Surrogate-model predictions

Within surrogate r2SCAN+rVV10, Cmcm BaPd(010) on P-3m1 CaCd2Sb2(10-11) (remark: this method failed a lab check: work of separation) is found to have an ideal work of separation of 1 J m⁻².
HfB2(0001) on hexagonal La(0001) was studied in surrogate r2SCAN+rVV10, where its ideal work of separation equals 4 J m⁻².
Within surrogate r2SCAN+rVV10, Sc3InN(100) on CuTe(001) is found to have an ideal work of separation of 1.6 J m⁻².
Within surrogate r2SCAN+rVV10, ZrC(100) on Pt(110) is found to have an ideal work of separation of 3.7 J m⁻².
Within surrogate r2SCAN+rVV10, ZrPtGe(100) on SrHg(110) is found to have an ideal work of separation of 1.9 J m⁻².
Within surrogate r2SCAN+rVV10, Cd(10-10) on Os(0001) is found to have an ideal work of separation of 2.7 J m⁻².
Si(100) on ThO2(110) was studied in surrogate r2SCAN+rVV10, where its ideal work of separation equals 1.4 J m⁻².
Im-3m W(110) on P-43m Cu3NbSe4(110) was studied in surrogate r2SCAN+rVV10 (remark: this method failed a lab check: work of separation), where its ideal work of separation equals 1.8 J m⁻².
Within surrogate r2SCAN+rVV10, F-43m CdTe(100) on Pn-3m SiC2N4(110) is found to have an ideal work of separation of 0.3 J m⁻².
Within surrogate r2SCAN+rVV10, Ru(0001) on hexagonal C(0001) is found to have an ideal work of separation of 0.8 J m⁻².
Within surrogate r2SCAN+rVV10, I4/mcm BaTe2(101) on Pnma MoO3(100) is found to have an ideal work of separation of 0.6 J m⁻².
Within surrogate r2SCAN+rVV10, PdCoO2(01-15) on bcc W(110) is found to have an ideal work of separation of 3.7 J m⁻².